The following values are all machine-learning estimates of the named functional's results, rather than calculations or measurements. Some random noise has been added.

If ML-predicted DFT (r2SCAN) is used for the Ni (001)/Pd-ended PdCoO2 (0001) (delafossite type) stack with 3.1 atoms of O per square nanometre between the layers (remark: not checked against measurements), the resulting relaxed work of separation is 3.1 J/m^2.
ML-predicted hybrid DFT (HSE06) | a vacancy with one Be on neighbouring lattice sites in Si-I with Li at an interstitial site attached | interstitial detachment energy (cost of moving the added interstitial far from the cluster, all species neutral) | 2.1 eV
For reference, the ML-predicted DFT (r2SCAN) interfacial work of separation for MgGa2O4 (001) (spinel type) coated with Rh (001), with 2.9e14 atoms/cm² of Cl at the boundary (remark: not checked against measurements) is 0.1 J/m^2.
Modelling the H interstitial trapped by the P3V complex in α-Ge with ML-predicted hybrid DFT (HSE06), one finds that the neutral-interstitial binding energy is 2.01 eV.
Our ML-predicted r²SCAN+rVV10 estimate of the relaxed work of separation for the Pd (001)/C-ended WC (0001) (tungsten carbide type) interface after the addition of Cl at a coverage of 2/3 ML (remark: this method has passed no lab check, and failed one on pairs that react) is about 0.5 J/m^2.
Based on ML-predicted DFT (r2SCAN), the interface segregation energy (referenced to the dopant inside the semiconductor, negative if the best interface site attracts it) for a single Sn atom replacing Ge located at the Ge (110)/Zr3Si2 boundary (remark: an idealized interface) is estimated at -0.36 eV.
Question: For an interface between Zr (hcp) and Ge (111) containing substitutional N on the Ge site (remark: an idealized interface), what is the segregation energy (best interface site versus semiconductor bulk, negative values favour pile-up) in ML-predicted DFT (r2SCAN)? Answer: about -4.0 eV.
The predicted association energy (energy cost of separating the pair) for neutral defects for the C–S complex (C_Zn–S_O) in OZn, using ML-predicted hybrid DFT (HSE06), is -0.2 eV.
If ML-predicted hybrid DFT (HSE06) is used for Cu on Ge's site next to interstitial H in zinc-blende SiGe (F-43m, an ordered alloy), the resulting pair binding energy (neutral defects, positive = bound) is about 1.6 eV.
Evaluating the interfacial dopant segregation energy for the Ag (fcc)/Ge (110) heterointerface hosting substitutional Zn (remark: an idealized interface) with ML-predicted DFT (r2SCAN) gives -0.3 eV.
What does ML-predicted hybrid DFT (HSE06) give for the Eb for neutral defects (positive if bound) of Si on Ga's site next to interstitial Fe in β-Ga2O3 (C2/m)? about -0.67 eV.
ML-predicted r²SCAN+rVV10 puts the film-substrate work of separation (including relaxation, with the impurity remaining on the surface where it is more stable) for the Au (001)/OsO2 (110) (rutile type) interface with a sheet density of 3.7e14 S atoms per cm² (remark: this method has passed no lab check, and failed one on pairs that react) at 1.0 J/m^2.
The predicted work of separation after relaxation for Sn (100) in contact with AlF3 (01-12) (rhombohedral trifluoride type) across an interface containing P at an areal density of 13.5 nm^-2 (remark: not checked against measurements), using ML-predicted DFT (r2SCAN), is about 0.1 J/m^2.
Going by ML-predicted DFT (r2SCAN), the solute segregation energy (energy with the dopant at its preferred interface site less that with it in the semiconductor) for substitutional N at the interface of Yb on Ge (111) (remark: an idealized interface) should be about -1.3 eV.
Based on ML-predicted hybrid DFT (HSE06), the binding energy (positive if they attract) (between neutral defects) for a nearest-neighbor Vac_Te–C_Cd pair in CdTe is estimated at 1.1 eV.
For reference, the ML-predicted hybrid DFT (HSE06) interstitial trapping energy (energy before capture minus energy after, neutral charge states throughout) for an interstitial Cl atom attached to the vacancy-centred Mg3V cluster in diamond cubic Si is about 4.54 eV.
